{"formula": "amorphous tantalum gallium germanium oxide (Ga/(Ta+Ga+Ge) = 0.29, Ge/(Ta+Ga+Ge) = 0.26)", "xc": "ML-DFT (r2SCAN)", "remark": "a learned potential made the glass", "total dielectric constant (electronic + ionic)": 11.9}
{"formula": "Mo3Ga contact on Ga2AsP (110)", "xc": "ML-DFT (r2SCAN)", "interfacial energy [J m⁻²]": 1.43}